Task: estimate the ML-r²SCAN+U result for ZrCu2Ni4O8 in Cmmm.
Answer: predicted band gap 1.14 eV